# Approximate values from a learned model (not first-principles results)

ML-DFT-HSE06 gives TiOs7Si8O32 in I-42m a heat of formation of -1.95 eV/atom. ML-DFT-r2SCAN predicts that La6AgAu5 in Immm has a heat of formation of -0.75 eV/atom. ML-DFT-r2SCAN gives HfWNi6 in P63/mmc a heat of formation of -0.24 eV/atom. ML-r²SCAN+rVV10 predicts that K2BeCrSe4 in Fddd has a heat of formation of -0.99 eV/atom. ML-DFT-r2SCAN predicts that Ba6Zn6AgIr in P42/mnm has a heat of formation of -0.23 eV/atom. ML-DFT-r2SCAN predicts that Lu2Ga3B3H24 in R-3m has a heat of formation of -0.17 eV/atom. ML-r²SCAN+rVV10 predicts that CuGeSbTe in P3m1 has a heat of formation of 0.01 eV/atom. ML-DFT-r2SCAN gives NPt9Sn2 in Cmm2 a heat of formation of -0.18 eV/atom. ML-r²SCANh predicts that Ba2GeS3F2 in Pnma has a heat of formation of -2.52 eV/atom. ML-DFT-r2SCAN predicts that Y2Mo3N6 in C2/m has a heat of formation of -1.06 eV/atom. ML-r²SCAN+rVV10 gives C14H9Cl3N2 in P-1 a heat of formation of -0.01 eV/atom. ML-DFT-r2SCAN gives BaSr5Ca6 in Immm a heat of formation of 0.04 eV/atom. ML-DFT-r2SCAN gives Ti2TaNi9 in P4/mmm a heat of formation of -0.37 eV/atom. ML-DFT-r2SCAN gives HfIrAl in P-62m a heat of formation of -1.00 eV/atom. ML-DFT-r2SCAN predicts that La2Sc3AlSi4 in P-4m2 has a heat of formation of -0.74 eV/atom. ML-DFT-r2SCAN predicts that Zr2Ag2Al in I4/mmm has a heat of formation of -0.19 eV/atom. ML-DFT-r2SCAN predicts that Pd2PtAl in I-4m2 has a heat of formation of -0.67 eV/atom. ML-DFT-r2SCAN predicts that Y2CuSi3 in Fmmm has a heat of formation of -0.77 eV/atom. ML-r²SCAN+rVV10 gives Sr6Pd2Ga in Fmmm a heat of formation of -0.36 eV/atom. ML-DFT-r2SCAN predicts that Ti4Sn2N3 in P63/mmc has a heat of formation of -1.32 eV/atom. ML-DFT-r2SCAN gives YHfPt4Ge2 in R-3m a heat of formation of -0.95 eV/atom. ML-DFT-r2SCAN predicts that BaC2RhO5 in P42/m has a heat of formation of -1.64 eV/atom. ML-DFT-r2SCAN gives TaV2Ru5B2 in P4/mbm a heat of formation of -0.50 eV/atom. ML-r²SCAN+U gives GdSnO4Br in P21/c a heat of formation of -2.31 eV/atom.